Predictions of a model fitted to DFT for materials that may not exist (not simulated directly):

[ML-HSE06 with spin–orbit coupling] InAs0.0625P0.9375/Al0.0625Ga0.9375Sb on InAs(001) (remark: this method failed a lab check): valence band offset (InAs0.0625P0.9375 relative to Al0.0625Ga0.9375Sb) = -0.81 eV
[ML-r2SCAN with HSE06 band edges] MgIr2 on AlGaN2(0001) (remark: this method failed a lab check): barrier height ΦBn = 1.85 eV
[ML-HSE06] Tb2OSe2 (space group P2_1/c, #14) (remark: 4f levels left out): estimated band gap = 3.00 eV
[ML-r2SCAN] BaYTlS3 (space group Cmcm): effective mass of holes = 0.73 m_e